{"compound": "amorphous Fe0.46Zr0.27Co0.09B0.18", "method": "ML-DFT-r2SCAN", "remark": "a learned potential made the glass; the modulus is about 15% above a fully relaxed glass's", "E [GPa]": 129}
{"compound": "Ca4Zr3GeS9O3", "space_group": "C2/m", "system": "Vac_Ca migration, ion charge: 2, path: the easiest", "method": "ML-r²SCAN on a learned potential's paths", "activation energy for migration [eV]": 1.01}
{"compound": "amorphous Zr0.54La0.4Ba0.06O1.74", "method": "ML-r²SCAN+rVV10", "remark": "a learned potential made the glass", "density [g/cm³]": 5.75}
{"compound": "LaB9", "space_group": "P-3m1", "method": "ML-DFT-r2SCAN", "mean linear CTE at 300 K [ppm/K]": 4.0}
{"compound": "MgZr3Mn3V2B18", "space_group": "R3m", "method": "ML-DFT-r2SCAN", "intrinsic resistivity at 300 K [μΩ cm]": 29.0}
{"compound": "largely disordered MgHf/HfO2 gate stack, with 2 interfacial O atoms per nm²", "method": "ML-DFT-r2SCAN", "remark": "a learned potential made the glass; this method failed a lab check", "EWF [eV]": 3.44}
{"compound": "dipotassium molybdate (K2MoO4)", "space_group": "Pnma", "method": "ML-r²SCAN+rVV10", "ΔH_f [eV atom⁻¹]": -2.30}
{"compound": "CaIn2SnN4", "space_group": "I-42m", "system": "(001) surface", "method": "ML-DFT-r2SCAN", "E_surf [J m⁻²]": 1.66}
{"compound": "AgTaO3/SrHfO3 on PrScO3(001)", "method": "an ML model of a dielectric-dependent hybrid+SOC", "remark": "this method failed a lab check", "conduction-band offset (SrHfO3 minus AgTaO3) [eV]": 2.16}
{"compound": "La4InSi", "space_group": "P21/m", "method": "ML-DFT-r2SCAN", "ΔH_f [eV atom⁻¹]": -0.50}
{"compound": "Ca3Ni6Ge2", "space_group": "Im-3m", "method": "ML-r²SCAN, quasi-harmonic to first order", "mean linear thermal expansion coefficient at 300 K from r2SCAN [ppm/K]": 14.9}
{"compound": "MgNiO2", "space_group": "Cm", "system": "Cl replacing O", "method": "ML-DFT-HSE06", "remark": "further charges may be stable", "(1+/0) thermodynamic transition level above the valence band edge [eV]": 3.95}
{"compound": "Mg2Ni3Ga", "space_group": "R-3m", "method": "ML-r²SCAN+rVV10", "bulk modulus B_0 [GPa]": 128}
{"compound": "ScAl3BN5", "space_group": "P21", "method": "ML-DFT-HSE06", "remark": "without LO-TO splitting", "maximum zone-center phonon frequency (no LO-TO splitting) [cm-1]": 979}
{"compound": "V-terminated V3Si(111) (A15 structure) with a Cd(0001) overlayer", "method": "ML-r²SCAN+rVV10", "remark": "this method failed a lab check", "interfacial cleavage energy [J m⁻²]": 2.34}
{"compound": "amorphous Al0.66Si0.18La0.16O1.59", "method": "an ML model of a learned potential", "density [g/cm³]": 3.48}
{"compound": "zinc orthophosphate (Zn3(PO4)2)", "space_group": "P21/c", "method": "ML-DFT-r2SCAN", "remark": "without LO-TO splitting", "maximum zone-center phonon frequency (no LO-TO splitting) [cm-1]": 1141}
{"compound": "Sr0.5Pb0.5ZrO3–La0.5Bi0.5ScO3 heterointerface grown on SrZrO3(001)", "method": "an ML model of a dielectric-dependent hybrid+SOC", "remark": "this method failed a lab check", "valence-band offset (Sr0.5Pb0.5ZrO3 minus La0.5Bi0.5ScO3) [eV]": 0.19}
{"compound": "Rb8Sn4I21Br3", "space_group": "R-3c", "method": "ML-r²SCAN+rVV10", "remark": "without LO-TO splitting", "maximum zone-center phonon frequency (no LO-TO splitting) [cm-1]": 191}
{"compound": "film of ScIr2 on Ga2AsSb(110)", "method": "ML-DFT-r2SCAN", "interface energy per unit area [J m⁻²]": 0.35}
{"compound": "Cu2GaAlSe4", "space_group": "I-42m", "system": "Fe replacing Al", "method": "ML-DFT-HSE06", "remark": "further charges may be stable", "(1+/0) thermodynamic transition level above the valence band edge [eV]": 0.01}
{"compound": "amorphous Te46Sr27Ti27 oxide", "method": "ML-DFT-r2SCAN", "remark": "a learned potential made the glass", "estimated band gap including tail states [eV]": 2.69}
{"compound": "amorphous Si0.84Y0.09Al0.07O1.92", "method": "ML-DFT-r2SCAN", "remark": "a learned potential made the glass", "form. energy [eV atom⁻¹]": -2.99}
{"compound": "amorphous Ge0.52Si0.07Te0.21Se0.2", "method": "an ML model of a learned potential", "density [g/cm³]": 4.78}